Estimates, from a fitted model

For each compound: ML-estimated characteristic Debye temperature [kelvins]; ML-estimated thermal conductivity [W m⁻¹ K⁻¹]
BeSnTa = 335 20
Ta0.71Mo0.29 = 290 45
CrO5Rh = 349 4.5
CCoRuSi = 492 21
SbTeSe = 165 1.0
Ni2SiSm = 304 19
La4MnCd = 161 0.8
BiLi2Rh = 228 27